Surrogate-model predictions for known or invented materials.

ML-DFT (r2SCAN) gives Cr3N4 (R3m) a resistivity at 300 K of 32.5 μΩ cm.
ML-DFT (r2SCAN) gives Rb3YSn4 (Cm, #8) a static permittivity of 13.6.
ML-hybrid DFT (HSE06) predicts that SiLaOx glass (Si:La = 58:42) (remark: a learned potential made the glass) has an estimated gap with tail states of 5.78 eV.
ML-RPBE predicts that the (010) surface of Zr3CrTe8 (Pmma) has an adsorption energy of H by RPBE of 0.40 eV.